Approximate values from a learned model for known or invented materials:

Within ML-r2SCAN meta-GGA, TbSc2Fe6Si3C3 (space group C2/c) is found to have an ε_2^inter(1.25 eV) of 27.
rhombohedral Hf2V3Mn (space group #166) was studied in ML-r2SCAN meta-GGA, where its ε_2^inter(1.25 eV) equals 36.
Within ML-r2SCAN meta-GGA, CaCdAg2As2 (space group C2/m) is found to have an ε_2^inter(1.25 eV) of 7.
monoclinic LaMg2AlB (space group #12) was studied in ML-r2SCAN meta-GGA, where its ε_2^inter(1.25 eV) equals 29.
Within ML-r2SCAN meta-GGA, YAu4Ga (space group P2/m) is found to have an ε_2^inter(1.25 eV) of 35.
Within ML-r2SCAN meta-GGA, Hf3GaSe (space group C2/m) is found to have an ε_2^inter(1.25 eV) of 23.
Within ML-r2SCAN meta-GGA, tetragonal YIrIn5 (space group #123) is found to have an ε_2^inter(1.25 eV) of 25.
cubic Pd3ZnS4 (space group #215) was studied in ML-r2SCAN meta-GGA, where its ε_2^inter(1.25 eV) equals 14.
Within ML-r2SCAN meta-GGA, cubic Pd3Cu3B (space group #227) is found to have an ε_2^inter(1.25 eV) of 35.
Within ML-r2SCAN meta-GGA, orthorhombic Mn6Zn13Au15 (space group #59) is found to have an ε_2^inter(1.25 eV) of 30.
Zr9C8Sb2 (space group P-6m2) was studied in ML-r2SCAN meta-GGA, where its ε_2^inter(1.25 eV) equals 24.
monoclinic Zr2Ga6Si (space group #12) was studied in ML-r2SCAN meta-GGA, where its ε_2^inter(1.25 eV) equals 43.
Pd4AgAl (space group P4/mmm) was studied in ML-r2SCAN meta-GGA, where its ε_2^inter(1.25 eV) equals 22.
TaMnP3 (space group Cmcm) was studied in ML-r2SCAN meta-GGA, where its ε_2^inter(1.25 eV) equals 23.
cubic FeCuAlGe (space group #216) was studied in ML-r2SCAN meta-GGA, where its ε_2^inter(1.25 eV) equals 31.
Within ML-r2SCAN meta-GGA, monoclinic Sc4Sb2PSe (space group #10) is found to have an ε_2^inter(1.25 eV) of 11.
Within ML-r2SCAN meta-GGA, tetragonal CaIr2SiAs (space group #129) is found to have an ε_2^inter(1.25 eV) of 27.
Within ML-r2SCAN meta-GGA, tetragonal MnFeZn4 (space group #123) is found to have an ε_2^inter(1.25 eV) of 22.
orthorhombic Sr2Mn3In4 (space group #64) was studied in ML-r2SCAN meta-GGA, where its ε_2^inter(1.25 eV) equals 32.
Within ML-r2SCAN meta-GGA, rhombohedral Mg3Ag2Zn7 (space group #166) is found to have an ε_2^inter(1.25 eV) of 55.
orthorhombic Sr2CaZn5 (space group #63) was studied in ML-r2SCAN meta-GGA, where its ε_2^inter(1.25 eV) equals 26.
Within ML-r2SCAN meta-GGA, Er2Al2BiAs2Rh2Au (space group Imm2) is found to have an ε_2^inter(1.25 eV) of 21.
tetragonal OAu6Cu2 (space group #141) was studied in ML-r2SCAN meta-GGA, where its ε_2^inter(1.25 eV) equals 20.
Within ML-r2SCAN meta-GGA, tetragonal Pd3In (space group #139) is found to have an ε_2^inter(1.25 eV) of 42.